Ga2Te2Se [Imm2], (1 1 0)-oriented surface | an ML model of the study of adsorption in HSE06 (starting from r2SCAN+rVV10's structures) | energy of sulfur adsorption with the Heyd–Scuseria–Ernzerhof (HSE06) functional: 0.36 eV
non-crystalline La0.53Al0.36Si0.11O1.56 | ML-HSE06 (remark: a learned potential made the glass) | estimated band gap E_g including band-tail states: 5.25 eV
non-crystalline Se0.43Sb0.27In0.16Al0.14 | ML-r2SCAN+rVV10 (remark: a learned potential made the glass) | density ρ: 5.19 g/cc
Cu2AuTaTe4 [P-42m], (0 0 1)-oriented surface | ML-r2SCAN+rVV10 | ionization potential (IP): 4.58 eV
Zn2TeSe [P3m1], Te and Zn on each other's sites, charge: 0 | ML-r2SCAN+rVV10 | E_f (close antisite pair): 4.82 eV
Zr12SiSb3 [P2/m] | ML-r2SCAN | estimated bandgap energy: 0.00 eV
Au3Cu/CdTe(001) contact | ML-r2SCAN with HSE06 band edges (remark: this method failed a lab check) | n-SBH: 0.40 eV
Cs8CdIn10 [P4/nnc] | ML-r2SCAN | estimated bandgap energy: 0.45 eV
BaSnO3/LaxY1−xScO3 (x = 0.5) heterojunction, coherently strained to (001)-oriented CaGeO3 | an ML model of a dielectric-dependent hybrid + spin-orbit coupling (remark: this method failed a lab check) | band offset VBM(BaSnO3) − VBM(La0.5Y0.5ScO3): -0.83 eV
In2Ni2Pb [Cmmm], (1 3 1)-oriented surface | ML-r2SCAN | surface energy: 0.81 J m⁻²
non-crystalline Te0.7As0.17Ge0.13 | ML-r2SCAN+rVV10 (remark: a learned potential made the glass) | density ρ: 5.41 g/cc
IrAsP [P21/c], V_{P} | ML-DD-RSH-CAM (remark: further charges may be stable) | acceptor level (0/-) above E_v: 0.65 eV
RuRhInSn [Pmmm] | ML-r2SCAN | plasma frequency ω_p: 4.42 eV
ordered LiMg0.5Cd0.5P [I-42d], Cd_{Mg}, growth conditions giving the lowest defect formation energy | ML-r2SCAN with HSE06 band edges (remark: further charges may be stable) | formation energy (E_F = E_g/2): 0.03 eV
In0.5Ga0.5As0.9375P0.0625/MgSe0.9375Te0.0625 on GaAs0.6875Sb0.3125(110) | ML-HSE06 + spin-orbit coupling (remark: this method failed a lab check) | band offset VBM(In0.5Ga0.5As0.9375P0.0625) − VBM(MgSe0.9375Te0.0625): 1.51 eV
NaBH4 [P42/nmc] | ML-r2SCAN+rVV10 | effective hole mass: 2.57 m_0